Task: estimate the ML-r2SCAN meta-GGA result for MgCo2TeO6 in C2/c (temp. 300 K).
Answer: volumetric specific heat at constant volume 2.69 MJ/(m³ K)

Q: What does ML-r2SCAN meta-GGA give for Er3Au3Bi4 in I-43d (temp. 300 K)?
A: The volumetric specific heat at constant volume is 1.63 MJ/(m³ K).

Q: What does ML-r2SCAN meta-GGA give for Li2Zr7N10 in I41/a (temp. 300 K)?
A: The volumetric specific heat at constant volume is 2.49 MJ/(m³ K).

Q: What does ML-r2SCAN meta-GGA give for Li2TaMnN2F3 in P2 (temp. 300 K)?
A: The volumetric specific heat at constant volume is 3.02 MJ/(m³ K).

Task: estimate the ML-r2SCAN meta-GGA result for CaY2NbPtO9 in P1 (temp. 300 K).
Answer: volumetric specific heat at constant volume 2.60 MJ/(m³ K)

Q: What does ML-r2SCAN+rVV10 give for Y4SiTe4 in C2/m (temp. 300 K)?
A: The volumetric specific heat at constant volume is 1.28 MJ/(m³ K).

Q: What does ML-r2SCAN+rVV10 give for Cu2BiInTe4 in I4122 (at 300 K)?
A: The volumetric specific heat at constant volume is 1.36 MJ/(m³ K).

Task: estimate the ML-r2SCAN+U result for MnS2O7 in P-1 (temp. 300 K).
Answer: volumetric specific heat at constant volume 1.93 MJ/(m³ K)

Q: What does ML-r2SCAN+rVV10 give for PbLa4SnS8 in I-4 (temp. 300 K)?
A: The volumetric specific heat at constant volume is 1.58 MJ/(m³ K).

Task: estimate the ML-r2SCAN meta-GGA result for Ca2SrTeO6 in P21/c (temp. 300 K).
Answer: volumetric specific heat at constant volume 2.37 MJ/(m³ K)

Task: estimate the ML-r2SCAN meta-GGA result for CaZn2TeO6 in Pc (at 300 K).
Answer: volumetric specific heat at constant volume 2.78 MJ/(m³ K)

Q: What does ML-r2SCAN meta-GGA give for Ba2Ta2O7 in Fd-3m (temp. 300 K)?
A: The volumetric specific heat at constant volume is 2.31 MJ/(m³ K).